## orthorhombic Y6Ag2Al (Immm)
ML-r²SCAN results
predicted electronic band gap: 0.00 eV

## trigonal PbCrPuO6 (P-31c)
ML-r2SCAN+U results
predicted electronic band gap: 0.62 eV

## In0.125Al0.375Ga0.5N/In0.25Al0.75N on GaN(0001)
ML-HSE06+SOC results
remark: this method failed a lab check
conduction band offset Ec(In0.25Al0.75N) − Ec(In0.125Al0.375Ga0.5N): 0.03 eV

## rhombohedral Gd12Y8Pd3Pt12 (R-3m)
ML-r²SCAN results
predicted electronic band gap: 0.00 eV

## tetragonal W2Ru5GaB2 (P4/mbm)
ML-r²SCAN results
predicted electronic band gap: 0.00 eV

## Mg5P2WS4N6 (P-1)
ML-HSE results
predicted electronic band gap: 2.68 eV

## In2O2(O2) (P-3m1)
ML-r2SCANh results
high-frequency relative permittivity: 3.72

## monolayer WSe2 supported on VSe2
ML-r2SCAN+rVV10 results
rigid work of separation: 0.31 J/m2

## triclinic RbSr2Fe6N9 (P-1)
ML-r²SCAN results
modulus of rigidity (G): 33.6 GPa

## junction between Hg0.5Mg0.5S0.5625Se0.4375 and AlAs1−xPx (x = 0.5625), pseudomorphic on In0.125Al0.875As(001)
ML-HSE06+SOC results
remark: this method failed a lab check
valence band offset Ev(Hg0.5Mg0.5S0.5625Se0.4375) − Ev(AlAs0.4375P0.5625): -0.50 eV

## amorphous Ti0.43Hf0.31Nb0.26O2.13
ML-r2SCAN+rVV10 results
remark: a learned potential made the glass
energy of formation from the elements: -3.30 eV per atom

## orthorhombic SrBe4ZnGa2 (Amm2)
ML-r²SCAN results
modulus of rigidity (G): 56 GPa